# Properties predicted by machine learning for possibly hypothetical materials (not simulated directly)

With ML-r2SCAN, we obtain for a-ZrO2 with a Ru3Os metal gate (remark: a learned potential made the glass; this method failed a lab check) a WF_eff of 4.5 eV.
Calculations on the (011) surface of MgGa3SnP5 [C2221] with ML-r2SCAN yield an IP of 5.5 eV.
Calculations on H16PbC18N2O8 [R32] with ML-r²SCAN+rVV10 yield an estimated band gap of 3.0 eV.
With ML-r²SCAN+rVV10 with HSE06 band edges, we obtain for monolayer WSSe (Se side down) on Au(110) (remark: this method failed a lab check) a Schottky barrier height for electrons of 0.9 eV.
Calculations on Cu4 Sr2 Zn5 [No. 69] with ML-r2SCAN yield a formation enthalpy of -0.1 eV atom⁻¹.
Calculations on a-SiO2 with a crystalline Mo3HfN4 metal gate with ML-r2SCAN (remark: a learned potential made the glass; this method failed a lab check) yield a WF_eff of 3.5 eV.
Calculations on W0.79Sn0.18Si0.03O2.79 glass with ML-r²SCAN+rVV10 (remark: a learned potential made the glass) yield an E of 43 GPa.
Calculations on the (110) surface of C26H22Br2N2O4 [P-1] (from the bulk band edges) with ML-r2SCAN yield an IP of 5.5 eV.
With ML-r²SCAN with HSE06 band edges, we obtain for Mo2B in contact with AlGaN2(10-10) (remark: this method failed a lab check) a Schottky barrier height for electrons of 1.7 eV.
Calculations on Cs1 S3 Te3 Th2 [No. 38] with ML-PBEsol yield an estimated band gap of 0.0 eV.
With ML-r2SCAN, we obtain for platinum containing dissolved arsenic at 450 kelvin a ΔG_seg at grain boundaries of -0.8 eV.
With an ML model of the study of a defect (r²SCAN+rVV10, against HSE06's band edges), we obtain for P substituting for S in H2 S3 Si2 [No. 62] (remark: further charges may be stable) an E_form (mid-gap Fermi level, growth conditions favoring the defect) of 1.4 eV.
With ML-HSE06, we obtain for Mg2SbP3 [Cmc21] a formation enthalpy of -0.4 eV atom⁻¹.
Calculations on P4_2/mnm SnO2(110) covered by I4/mmm Ba2ZnN2(001), fit 2 with ML-r²SCAN+rVV10 with HSE06 band edges yield a valence band offset of Ba2ZnN2 with respect to SnO2 of 3.1 eV.
With ML-r²SCAN+rVV10 with HSE06 band edges, we obtain for P-3m1 CaMg2As2(10-11) covered by Imma Zn2SnO4(001) [spinel (100)] a valence band offset of Zn2SnO4 with respect to CaMg2As2 of -2.6 eV.
With ML-r²SCAN+rVV10, we obtain for Co(0001) on TiO2(101) (rutile structure) (remark: this method failed a lab check) a work of separation of 1.5 J/m^2.
Calculations on the (100) surface of C7H6ClN5Zn [Cc] with ML-r²SCAN+rVV10 yield a γ_surf of 0.2 J/m^2.
Calculations on HgIn2S4 [I-4] with ML-r²SCAN+rVV10 yield an estimated band gap of 1.5 eV.
Calculations on the In(001)/monolayer BiOBr junction with ML-r²SCAN+rVV10 with HSE06 band edges (remark: this method failed a lab check) yield a Schottky barrier height for electrons of -0.4 eV.
With ML-HSE06, we obtain for Cu on the Sr site in Cu1 Ga1 Sr2 Te4 [No. 121] (remark: further charges may be stable) a transition level ε(0/-1) measured from the VBM of 0.1 eV.
With ML-r²SCAN with hybrid band edges, we obtain for a film of a-Al0.5P0.5O1.45N0.36 on monolayer MoS2 (remark: a learned potential made the glass; this method failed a lab check) a conduction band discontinuity (Al0.5P0.5O1.45N0.36 relative to MoS2) of 2.7 eV.
Calculations on N on S's site in Ge2SeS [Pmc21] with an ML model of the study of a defect (r²SCAN+rVV10, against HSE06's band edges) (remark: further charges may be stable) yield an E_form (mid-gap Fermi level, growth conditions favoring the defect) of 1.8 eV.
Calculations on Ca2LaY5Te8 [R-3m] with ML-r²SCAN+rVV10 yield a formation enthalpy of -1.7 eV atom⁻¹.
With ML-RPBE, we obtain for a (010)-oriented As2 N1 Ti3 surface [No. 71] a RPBE adsorption energy of O of -0.4 eV.
With ML-r2SCAN, we obtain for a-HfSiO4 with a GaMg metal gate (remark: a learned potential made the glass) a rigid work of separation of 1.3 J/m^2.
With ML-r2SCAN, we obtain for a-HfO2 with a crystalline TiZrC2 metal gate, with 7 interfacial O atoms per nm² (remark: a learned potential made the glass) a rigid work of separation of 3.0 J/m^2.
Calculations on In vacancy migration in B1 In1 [No. 12] (path: the easiest) with ML-r²SCAN on a learned potential's paths yield a migration energy ΔE_m of 0.4 eV.
Calculations on the Ti(10-11)/monolayer InSe junction with ML-r²SCAN+rVV10 yield an unrelaxed W_sep of 5.2 J/m^2.
Calculations on B5 Ga1 Ni12 [No. 71] with ML-r2SCAN yield an intraband plasma frequency of 2.7 eV.
Calculations on a (001)-oriented S3 Se1 Zn4 surface [No. 121] with ML-r2SCAN yield an IP of 5.9 eV.
Calculations on the (001) surface of Pd(SH)Cl [P212121] with ML-r2SCAN yield a γ_surf of 0.1 J/m^2.
Calculations on a Fm-3m PtIn2(110)/Pm-3m KNiF3(100) Schottky contact with ML-r²SCAN+rVV10 with HSE06 band edges (remark: this method failed a lab check) yield a Schottky barrier height for electrons of 2.7 eV.